Machine-learning estimates, not calculations

formula  case  functional  energy lowering upon pairing, Sr_Hf(0) + K_i(+1) → Sr_Hf–K_i(+1) [eV]
m-HfO2  complex of a strontium atom occupying a hafnium site and an extra, interstitial potassium atom  estimated HSE06  0.43